Estimates from a network trained on simulations.

Task: estimate the ML-r2SCAN result for Sr3Cu2C10Se3 (Pm-3) (remark: without LO-TO splitting).
Answer: highest optical phonon frequency at Γ 1759 cm^-1